Surrogate-model predictions

W₅Si₃(110) [I4/mcm]/Y₄C₅(010) [Pbam] interface | ML-estimated r2SCAN+rVV10 | separation work: 3.98 J m⁻²
GeSb₂Te₄(0001) [R3̄m]/Te(101̄0) [P3₁21] interface | ML-estimated r2SCAN+rVV10 | separation work: 0.24 J m⁻²
Nb(110) [Im3̄m]/YNiBi(110) [F4̄3m] interface | ML-estimated r2SCAN+rVV10 (remark: this method failed a lab check: work of separation) | separation work: 2.96 J m⁻²
Ag(110) [Fm3̄m]/Ca₃WO₆(010) [P2₁/c] interface | ML-estimated r2SCAN+rVV10 (remark: this method failed a lab check: work of separation) | separation work: 0.97 J m⁻²
ThOS(001) [P4/nmm]/RuS₂(100) [Pa3̄] interface | ML-estimated r2SCAN+rVV10 | separation work: 1.66 J m⁻²
P6222 NbSi2(0001) on P41212 SiO2(101) | ML-estimated r2SCAN+rVV10 (remark: this method failed a lab check: work of separation) | separation work: 2.23 J m⁻²
P63/mmc Mo2GaC(0001) on Pm-3m HoHg(111) | ML-estimated r2SCAN+rVV10 | separation work: 3.46 J m⁻²
NaI(110) [Fm3̄m]/AgScO₂(011̄2) [R3̄m] interface | ML-estimated r2SCAN+rVV10 | separation work: 0.38 J m⁻²
CsBr(110) [Pm3̄m]/Cu₃VS₄(110) [P4̄3m] interface | ML-estimated r2SCAN+rVV10 | separation work: 0.62 J m⁻²
P63/mmc Ti2AlN(10-10) on P42/mnm MgF2(100) | ML-estimated r2SCAN+rVV10 (remark: this method failed a lab check: work of separation) | separation work: 0.68 J m⁻²
WSi₂(110) [I4/mmm]/CsS(010) [Immm] interface | ML-estimated r2SCAN+rVV10 (remark: this method failed a lab check: work of separation) | separation work: 0.97 J m⁻²
Ba₂ZnAs₂(110) [Ibam]/Rb₂Se₃(110) [Cmc2₁] interface | ML-estimated r2SCAN+rVV10 | separation work: 0.58 J m⁻²
YB₂(112̄0) [P6/mmm]/NdZn(110) [Pm3̄m] interface | ML-estimated r2SCAN+rVV10 | separation work: 2.29 J m⁻²
TiN(110) (rock salt type) with a Pb(111) overlayer | ML-estimated r2SCAN+rVV10 (remark: this method has passed no lab check, and failed one on pairs that react) | ideal work of separation (W_sep): 1.58 J m⁻²
PdTe₂(0001) [P3̄m1]/TiSi₂(001) [Fddd] interface | ML-estimated r2SCAN+rVV10 | separation work: 1.56 J m⁻²
PtSe₂(0001) [P3̄m1]/W(111) [Pm3̄n] interface | ML-estimated r2SCAN+rVV10 | separation work: 2.6 J m⁻²
Sc₂Si₂O₇(010) [C2/m]/Ag₂GeS₃(100) [Cmc2₁] interface | ML-estimated r2SCAN+rVV10 | separation work: 0.53 J m⁻²
Pmn21 Ag3AsS4(010) on R-3m Ca2PI(0001) | ML-estimated r2SCAN+rVV10 | separation work: 0.24 J m⁻²
Fm-3m Ac(111) on R-3m RbDyS2(0001) | ML-estimated r2SCAN+rVV10 (remark: this method failed a lab check: work of separation) | separation work: 0.15 J m⁻²
W(110) [Pm3̄n]/HfSi(001) [Pnma] interface | ML-estimated r2SCAN+rVV10 | separation work: 4.42 J m⁻²
TiGe₂(111) [Fddd]/Zr₅Al₃C(101̄1) [P6₃/mcm] interface | ML-estimated r2SCAN+rVV10 | separation work: 3.4 J m⁻²
In(001) [I4/mmm]/Pt(110) [Fm3̄m] interface | ML-estimated r2SCAN+rVV10 | separation work: 3.78 J m⁻²
SrMg₂Bi₂(101̄1) [P3̄m1]/SrMg₂Sb₂(101̄1) [P3̄m1] interface | ML-estimated r2SCAN+rVV10 | separation work: 1.05 J m⁻²
P63/mmc Mg(10-10) on Cmcm SrSn(010) | ML-estimated r2SCAN+rVV10 | separation work: 1.04 J m⁻²